Calculated results with some random noise added

Ti migration by the interstitial mechanism in CaF2 (Fm-3m) (fluorite-type, charge +2, unpaired electrons: 2) was studied in approximate r²SCAN, where its 3D migration energy barrier Em equals 3.01 eV.

La migration by the interstitial mechanism in GaN (P63mc) (wurtzite, charge +3) was studied in approximate r²SCAN (remark: In r2SCAN a form with the displaced host atom further from the guest, or the host further rearranged, lies up to 0.8 eV below the lowest compact form), where its barrier to migration along the (0 0 1) plane equals 0.7 eV.

Yttrium-vacancy-assisted migration of yttrium-site titanium in rhombohedral yttrium oxyfluoride (R-3m) (q=-2) was studied in approximate HSE06 (remark: In r2SCAN the search met a form with two or more host atoms on other elements' sites, 2.3 eV under the path's top; The lowest form's or the saddle's largest moves, in the smaller cell and then in HSE06, add up to over 0.8 Å, so HSE06's value is less sure), where its barrier to migration along the (0 0 1) plane equals 2.51 eV.

Hf_i migration in 3C-silicon carbide (F-43m) (q=+4) was studied in approximate r²SCAN, where its 3D migration energy barrier Em equals 2.63 eV.

As_i migration in diamond-cubic carbon (Fd-3m) (q=+1, unpaired electrons: 2) was studied in approximate r²SCAN (remark: If the spin changes on the way, to 0 unpaired electrons, the barrier in r2SCAN could be as low as 7.98 eV; If the spin changes on the way, to 0 unpaired electrons, the barrier in HSE06 could be as low as 7.86 eV), where its 3D migration energy barrier Em equals 8.24 eV.

Zr_i migration in zinc-blende boron nitride (F-43m) (q=+2) was studied in approximate r²SCAN, where its 3D migration energy barrier Em equals 3.76 eV.

Oxygen-vacancy-assisted migration of oxygen-site carbon in bixbyite yttrium(III) oxide (Ia-3) (q=-2) was studied in approximate HSE06 (remark: At the highest saddle the closed shell isn't the lowest electronic state), where its 3D migration energy barrier Em equals 2.45 eV.

Within approximate r²SCAN, K_i migration in gallium antimonide (GaSb) (q=+1) is found to have a 3D migration energy barrier Em of 1.65 eV.

As_i migration in tetragonal strontium titanium oxide (I4/mcm) (q=+3) was studied in approximate HSE06 (remark: At the highest saddle the closed shell isn't the lowest electronic state), where its 3D migration energy barrier Em equals 2.07 eV.

Within approximate HSE06, Ge_i migration in corundum aluminium oxide (R-3c) (q=0) is found to have a barrier to migration along the (0 0 1) plane of 2.1 eV.

Within approximate r²SCAN, C migration by the interstitial mechanism in Ti (P63/mmc) (hcp) is found to have a barrier to migration along the (0 0 1) plane of 1.87 eV.

Within approximate HSE06, Ag_i migration in bixbyite indium sesquioxide (Ia-3) (q=+1) is found to have a 3D migration energy barrier Em of 0.9 eV.

P_i migration in zircon-type ZrSiO4 (I4_1/amd) (q=-1) was studied in approximate r²SCAN, where its migration energy barrier along the [0 0 1] direction equals 0.8 eV.

Ca_i migration in ordered ferroelectric HZO (Pc) (q=+2) was studied in approximate HSE06 (remark: r2SCAN's barrier changed by +0.34 eV from the smaller supercell to the larger, so it may not be converged in the cell's size), where its migration energy barrier along the [1 0 0] direction equals 2.03 eV.

Magnesium-vacancy-assisted migration of magnesium-site aluminum in magnesia (MgO) (q=-1) was studied in approximate r²SCAN, where its 3D migration energy barrier Em equals 2.6 eV.

Within approximate r²SCAN, rhodium-vacancy-assisted migration of rhodium-site palladium in metallic rhodium (Rh) is found to have a 3D migration energy barrier Em of 2 eV.